Rough figures, taken from calculations and perturbed at random.

Using approximate r²SCAN, we find that the relative energy of the most stable configuration found at 4.9 Å separation (q = +2, closest pair set to zero) for the F–F complex (FO–FO) in antiferrodistortive SrTiO3 (remark: sensitive to the host's soft mode; the perfect host can distort, which the reference lacks) is about -0.06 eV.
Applied to the C–Sn complex (CSi–SnSi) in Si, approximate r²SCAN gives the relative energy of the most stable configuration found at 5.45 Å separation (q = 0, closest pair set to zero) as about 0.14 eV.
Checked the approximate r²SCAN relative energy of the most stable configuration found at 3.93 Å separation (q = +2, closest pair set to zero) for the F–F complex (FO–FO) in bixbyite Y2O3 and got -0.19 eV.
Approximate r²SCAN | the S–Sn complex (SC–SnC) in cubic diamond (C) | relative energy of the most stable configuration found at 2.52 Å separation (q = +2, closest pair set to zero) | about -1.12 eV
Question: For the Cd–O complex (CdGa–ON) in GaN, what is the relative energy of the most stable configuration found at 3.23 Å separation (q = 0, closest pair set to zero) in approximate r²SCAN? Answer: 0.59 eV.
Within approximate r²SCAN, the relative energy of the most stable configuration found at 4.34 Å separation (q = -4, closest pair set to zero) for the C–Mg complex (CO–MgHf) in polar orthorhombic HfO2 (No. 29) comes to -0.4 eV.
The relative energy of the most stable configuration found at 4.07 Å separation (q = -1, closest pair set to zero) for N on O's site next to Ti on Hf's site in HfO2 (Pca21), according to approximate r²SCAN, is 0.14 eV.
The approximate r²SCAN relative energy of the most stable configuration found at 5.03 Å separation (q = +4, closest pair set to zero) for an oxygen divacancy (VO–VO) in monoclinic ZrO2 is 0.1 eV.
Our approximate r²SCAN estimate of the relative energy of the most stable configuration found at 4.36 Å separation (q = -2, closest pair set to zero) for the Ga–Sc complex (GaSi–ScSi) in 4H-SiC is -0.25 eV.
Within the approximate r²SCAN approximation, the relative energy of the most stable configuration found at 4.65 Å separation (q = -2, closest pair set to zero) for Al on Si's site next to Y on Hf's site in HfSiO4 (I41/amd) takes the value about -0.23 eV.
Density functional theory with approximate r²SCAN puts the relative energy of the most stable configuration found at 3.53 Å separation (q = +1, closest pair set to zero) for the Al–F complex (AlGa–FO) in monoclinic Ga2O3 at about 0.0 eV.
What does approximate r²SCAN give for the relative energy of the most stable configuration found at 4.07 Å separation (q = -2, closest pair set to zero) of C on O's site next to Ti on Hf's site in HfO2 (Pca21)? about 0.76 eV.
For the F–Y complex (FO–YLa) in hexagonal La2O3 (No. 164), the approximate r²SCAN relative energy of the most stable configuration found at 4.79 Å separation (q = +1, closest pair set to zero) is about 0.26 eV.
[approximate r²SCAN] The relative energy of the most stable configuration found at 3.73 Å separation (q = +1, closest pair set to zero) for the S–Sc complex (SN–ScGa) in GaN is about -0.1 eV.
